ML estimates for known or invented materials (not simulated directly):

Task: estimate the ML model of an optimally tuned hybrid with spin-orbit coupling result for Ba4SeO3 (C2/m).
Answer: predicted bandgap 3.59 eV

Q: What does ML-HSE06 give for monoclinic SnGe2N3 (C2/m, no. 12)?
A: The predicted bandgap is 1.28 eV.

Task: estimate the ML-HSE06 result for monoclinic Sc6Ti18S5N16 (Cm, no. 8).
Answer: predicted bandgap 0.00 eV

Task: estimate the ML-HSE06 result for Y28P9Pt2Se11S6 (C2/m).
Answer: predicted bandgap 0.00 eV

Q: What does ML-HSE06 give for monoclinic Ba2(NH2)F3 (P21, no. 4)?
A: The predicted bandgap is 5.17 eV.

Q: What does ML-DD-r2SCANH give for orthorhombic TiP2O6 (Fdd2, no. 43)?
A: The predicted bandgap is 5.18 eV.

Q: What does ML-HSE06 give for trigonal K7Mg7Fe3AlO3F27 (P3, no. 143)?
A: The predicted bandgap is 3.74 eV.

Task: estimate the ML-HSE06 result for monoclinic Sr14Ca11Te2N8 (Cm, no. 8).
Answer: predicted bandgap 0.00 eV

Task: estimate the ML-HSE06 result for KNa13LaTcSi4O20 (I-4).
Answer: predicted bandgap 2.08 eV

Task: estimate the ML model of an optimally tuned hybrid with spin-orbit coupling result for Sr5Co2N4 (P4/ncc).
Answer: predicted bandgap 1.61 eV

Task: estimate the ML-HSE06 result for hexagonal SmTl9Se3S3 (P63/m, no. 176) (remark: 4f levels left out).
Answer: predicted bandgap 1.08 eV

Q: What does ML-HSE06 give for tetragonal CsAgS (P4/nmm, no. 129)?
A: The predicted bandgap is 1.96 eV.

Task: estimate the ML-HSE06 result for monoclinic MnInCoSe2S (Pm, no. 6).
Answer: predicted bandgap 1.65 eV

Task: estimate the ML-HSE06 result for tetragonal Na2GaIO6 (I41md, no. 109).
Answer: predicted bandgap 2.52 eV

Q: What does ML-DD-r2SCANH give for tetragonal LiMgP (P4/nmm, no. 129)?
A: The predicted bandgap is 2.58 eV.

Q: What does ML-HSE06 give for triclinic CaBe9AlGeN9 (P-1, no. 2)?
A: The predicted bandgap is 4.55 eV.